Surrogate-model predictions for known or invented materials (not calculations)

Q: What does ML-DFT (r2SCAN) give for a-Si-Mg-O-N (cation ratio Si:Mg = 69:31, N/(N+O) = 0.08) (remark: a learned potential made the glass)?
A: The ΔE$_{f}$ is -2.74 eV per atom.

Q: What does ML-DFT (r2SCAN) give for amorphous Sb89Ta11 oxide (remark: a learned potential made the glass)?
A: The ΔE$_{f}$ is -1.86 eV per atom.

Task: estimate the ML-r²SCAN+D3 result for amorphous As28Te72 (remark: a learned potential made the glass).
Answer: ΔE$_{f}$ 0.12 eV per atom

Q: What does ML-r²SCAN+D3 give for Ga–Ge–Sb metallic glass (72 at.% Ga, 12 at.% Ge and 16 at.% Sb) (remark: a learned potential made the glass)?
A: The ΔE$_{f}$ is -0.31 eV per atom.